Surrogate-model predictions

Pm-3n Mo3Si(111) on P63/mmc Pt2Si3(0001); surrogate r2SCAN+rVV10; W_sep 4.29 J m⁻²
cubic LaPb3 (100) on a rhombohedral PtTe (0001) substrate; surrogate r2SCAN+rVV10; W_sep 1.28 J m⁻²
FeSi-type PdGa (100) on a trigonal Li2CeP2 (0001) substrate; surrogate r2SCAN+rVV10 (remark: this method failed a lab check: work of separation); W_sep 1.16 J m⁻²
tetragonal Sn (101) on a tetragonal MgH2 (100) substrate; surrogate r2SCAN+rVV10 (remark: this method failed a lab check: work of separation); W_sep 0.36 J m⁻²
rhombohedral SbI3 (01-12) on a tetragonal Ca3BN3 (110) substrate; surrogate r2SCAN+rVV10; W_sep 0.48 J m⁻²
Im-3m Mo(111) on I-42m V3S(110); surrogate r2SCAN+rVV10; W_sep 4.02 J m⁻²
Cmcm ZrGe2(021) on C2/m ZnV2O6(001); surrogate r2SCAN+rVV10 (remark: this method failed a lab check: work of separation); W_sep 0.67 J m⁻²
orthorhombic Ti6Ge5 (010) on a SiC (110) [F-43m] substrate; surrogate r2SCAN+rVV10 (remark: this method failed a lab check: work of separation); W_sep 2.93 J m⁻²
Pm-3m TiIr3(110) on Pna21 ZnGeN2(010); surrogate r2SCAN+rVV10 (remark: this method failed a lab check: work of separation); W_sep 2.88 J m⁻²
CuZn(110) on SrMoO4(001) (scheelite structure); surrogate r2SCAN+rVV10 (remark: this method failed a lab check: a work of adhesion's change between two substrates); W_sep 0.47 J m⁻²
cubic Cu3Au (100) on a tetragonal TiAl (101) substrate; surrogate r2SCAN+rVV10; W_sep 3.64 J m⁻²
I41/amd Zr9S2(001) on Pm-3n Mo3Si(100); surrogate r2SCAN+rVV10; W_sep 4.55 J m⁻²
R-3c Zr3O(10-11) on P-3m1 Ti2O(01-11); surrogate r2SCAN+rVV10; W_sep 2.76 J m⁻²
Al3Sc(111) on MoB2(01−12) (rhombohedral MoB2 structure); surrogate r2SCAN+rVV10 (remark: this method has passed no lab check, and failed one on pairs that react); W_sep 3.18 J m⁻²
hexagonal BaAg5 (10-10) on a tetragonal LaCuOSe (100) substrate; surrogate r2SCAN+rVV10 (remark: this method failed a lab check: work of separation); W_sep 1.04 J m⁻²
413 MAX phase AlTi4N3 (0001) on a cubic YSb (100) substrate; surrogate r2SCAN+rVV10; W_sep 2.5 J m⁻²